formula  method  remark  E$_c$ − E$_F$ at the interface [eV]
ScNi$_2$ contact to GaN(0001)  ML-r2SCAN with HSE06 band edges  this method failed a lab check  0.85